{"compound": "AlBMoPd3W", "space_group": "#65", "method": "ML-r2SCAN", "modulus of elasticity in shear [GPa]": 91}